Estimates for ideal, clean interfaces

1. Fd-3m TiW(110) [bcc (110)] on Cmcm ScSi(010): estimated r2SCAN+rVV10 work of separation (WoS) 2.86 J/m2
2. ZnCl2(110) with a ZnSiN2(100) overlayer: estimated r2SCAN+rVV10 work of separation (WoS) 1.15 J/m2
3. P63/mmc PtSn(10-10) on P4/mbm Nb3Si2(100): estimated r2SCAN+rVV10 work of separation (WoS) 2.73 J/m2
4. Gd3GaO6(110) with a Ta6S(100) overlayer: estimated r2SCAN+rVV10 (remark: this method failed a lab check: work of separation) work of separation (WoS) 2.03 J/m2
5. B6P(0001) with a Ba5Nb4O15(0001) overlayer: estimated r2SCAN+rVV10 work of separation (WoS) 1.5 J/m2
6. Tm2O2S(0001) with an YZn(100) overlayer: estimated r2SCAN+rVV10 (remark: this method failed a lab check: work of separation) work of separation (WoS) 2.36 J/m2
7. Cmce CoGe2(110) on Pmmn Cu3Sn(100): estimated r2SCAN+rVV10 work of separation (WoS) 2.31 J/m2
8. RuSi(110) with a Pt(110) overlayer: estimated r2SCAN+rVV10 (remark: this method failed a lab check: work of separation) work of separation (WoS) 4.64 J/m2
9. Pt(100) with a BaMoO3(110) overlayer: estimated r2SCAN+rVV10 work of separation (WoS) 2.02 J/m2
10. cubic HfO2(110) with a Nb5Se4(100) overlayer: estimated r2SCAN+rVV10 (remark: this method failed a lab check: work of separation) work of separation (WoS) 0.85 J/m2
11. ZrRu(110) with a ZrGe(110) overlayer: estimated r2SCAN+rVV10 work of separation (WoS) 3.14 J/m2
12. Li2O(111) with a ZnGeO3(0001) overlayer: estimated r2SCAN+rVV10 work of separation (WoS) 1.18 J/m2
13. SrMg2Bi2(10-11) with a ZrH2(101) overlayer: estimated r2SCAN+rVV10 (remark: this method failed a lab check: work of separation) work of separation (WoS) 0.88 J/m2
14. Be(0001)–LaGaO3(100) (orthorhombic perovskite structure) interface: estimated r2SCAN+rVV10 (remark: this method failed a lab check: a work of adhesion's change between two substrates) interfacial cleavage energy 1.36 J/m2
15. I4/mmm HfH2(101) on P4/mmm TiAl(001): estimated r2SCAN+rVV10 work of separation (WoS) 3.65 J/m2
16. AlP(111)B with a Pt3Te4(0001) overlayer: estimated r2SCAN+rVV10 (remark: this method failed a lab check: work of separation) work of separation (WoS) 0.35 J/m2